A fitted model's guesses:

With ML-r²SCAN+rVV10, we obtain for glassy indium hafnium oxide (In0.63Hf0.37O1.685) (remark: a learned potential made the glass) a density of 7.86 g/cm³.

Calculations on Y2ZrN3Ge4 (P-4m2) with ML-DFT-r2SCAN yield a plasma frequency of 4.24 eV.